A machine-learned model estimated all of the following values to approximate the stated functional; they are not calculations or measurements. Some random noise has been added.

For the relaxed film-substrate work of separation for the interface between Au(111) and α-MoB-type WB(112) containing a sheet density of 3.5e14 S atoms per cm² (remark: this method has passed no lab check, and failed one on pairs that react), the ML-predicted r2SCAN+rVV10 value is 0.92 J/m².
Applied to the Ni(111)/SnO2(100) (rutile structure) stack with a sheet density of 5.8e14 O atoms per cm² between the layers (remark: this method failed a lab check: a work of adhesion's change between two substrates), ML-predicted r2SCAN+rVV10 gives the work of separation after relaxation as 1.2 J/m².
We consider an interface holding 5.5 O atoms per square nanometre between Pb(111) and Ti-ended 211 MAX-type Ti2AlC(0001) (remark: not checked against measurements), for which the ML-predicted r2SCAN relaxed adhesion energy (work per area to split the interface, minimized over which surface keeps the impurity) is 1.0 J/m².
Applied to a film of Ni(111) on Pt-ended delafossite-type PtCoO2(0001) with 0.11 ML of S at the interface (remark: this method has passed no lab check, and failed one on pairs that react), ML-predicted r2SCAN+rVV10 gives the work of separation after relaxation as 4.3 J/m².
The table lists the ML-predicted r2SCAN+rVV10 relaxed film-substrate work of separation for an interface holding 5.8e14 atoms/cm² of P between CuPd(110) and PtCoO2(01-12) (delafossite structure) (remark: this method has passed no lab check, and failed one on pairs that react) as 1.8 J/m².
ML-predicted r2SCAN | CuAu(101) on rock salt-type TaN(110) with 0.42 ML of O trapped beneath the film (remark: not checked against measurements) | work of separation | about 0.5 J/m2
For a layer of Cd(0001) on a substrate of V-ended cubic perovskite-type SrVO3(001) with an amount of C equivalent to 1.06 ML sandwiched between them (remark: not checked against measurements), ML-predicted r2SCAN gives the relaxed separation energy per unit area as about 0.1 J/m².
For the separation energy per unit area (after relaxation, impurity kept on the side that minimizes the energy) for the Pd(111)/X2 oxyorthosilicate-type Y2SiO5(001) interface with O at 4.1 atoms per nm² (remark: not checked against measurements), the ML-predicted r2SCAN value is 0.8 J/m².
When Mg(0001)/W-ended CuAl2-type W2B(001) with F at 7.0 atoms per nm² between film and substrate (remark: this method has passed no lab check, and failed one on pairs that react) is treated with ML-predicted r2SCAN+rVV10, the separation energy per unit area (after relaxation, impurity kept on the side that minimizes the energy) is 2.48 J/m2.
The table lists the ML-predicted r2SCAN interfacial work of separation for NiAl(110) in contact with WB(112) (α-MoB structure) across an interface containing S impurities at 1.3e15 cm⁻² (remark: not checked against measurements) as 1.7 J/m².
For the interfacial work of separation of the Cd(0001)/scheelite-type BaWO4(001) stack with an amount of P equivalent to 1.00 ML between the layers (remark: not checked against measurements), ML-predicted r2SCAN yields about 0.18 J/m2.
The ML-predicted r2SCAN+rVV10 functional places the interfacial work of separation for the Ir(001)/anti-CdI2-type Nb2C(01-11) interface after the addition of H at a coverage of 0.92 ML (remark: this method has passed no lab check, and failed one on pairs that react) at about 3.5 J/m2.
ML-predicted r2SCAN predicts the work of separation after relaxation for TiAl(101)/BeAl2O4(101) (olivine structure) with 7.9e14 atoms/cm² of F between film and substrate (remark: not checked against measurements) to be 1.0 J/m².
What does ML-predicted r2SCAN+rVV10 give for the relaxed separation work of Ag(111) on TaN(001) (rock salt structure) with H impurities at 2.8e14 cm⁻² trapped beneath the film (remark: this method has passed no lab check, and failed one on pairs that react)? 1.7 J/m2.
We report the ML-predicted r2SCAN+rVV10 interfacial work of separation for an interface holding Mg at 0.62 monolayer coverage between Ta(110) and C54-type TiSi2(010) (remark: this method has passed no lab check, and failed one on pairs that react) as about 2.5 J/m².
At the ML-predicted r2SCAN level, the relaxed separation energy per unit area for the Au(001)/caesium chloride-type RuSi(110) interface with 8.4e14 S atoms per square centimetre (remark: not checked against measurements) is about 0.7 J/m².
